At the ML-r2SCAN+rVV10 level, double-layer CdC4N2H4I2 (remark: this method failed a lab check) shows a work of adhesion (Wad) of 0.25 J/m^2.
According to ML-HSE06, BiCs3Fr2S4 in C2/m, No. 12 has an estimated bandgap energy of 2.8 eV.
According to ML-r²SCAN, amorphous Si0.58W0.42O1.642N0.519 (remark: a learned potential made the glass) has a static relative permittivity of 8.
According to ML-r²SCAN, RuS7Sc3 in R-3m, No. 166 has a hole eff. mass of 1.1 m0.